Neither calculated nor measured, every value below is a machine-learned model's estimate of what the named method would find. Some random noise has been added.

Estimated work of separation (relaxed separated slabs minus the joined interface, per unit area, with the impurity on its preferred side) for La(111) on W-ended WC(0001) (tungsten carbide structure) with Mg at a dose of 1.3e15 cm^-2 where the two meet (remark: not checked against measurements) (surrogate r2SCAN): 1.65 J/m².
The value we adopt for the surrogate HSE06 binding energy (separated minus paired, all defects neutral) of an extra N atom between lattice sites directly beside Cr at a site normally held by Ge in germanium is 3.11 eV.
System: Mo at an interstitial site where amorphous La2O3 meets Ge(001) (remark: an idealized interface; a learned potential made the glass); functional: surrogate r2SCAN; solute segregation energy (energy with the dopant at its preferred interface site less that with it in the semiconductor): -1.42 eV.
Our surrogate r2SCAN estimate of the solute segregation energy (energy with the dopant at its preferred interface site less that with it in the semiconductor) for C occupying one Ge site at the interface that Ge(111) forms with Y (hcp) (remark: an idealized interface) is -0.7 eV.
